KAlMo2O8 (P-3m1, trigonal) by ML-DFT-r2SCAN → low-frequency dielectric constant 6.54
Sr2ZnF6 (Cmce, orthorhombic) by ML-DFT-r2SCAN → low-frequency dielectric constant 8.6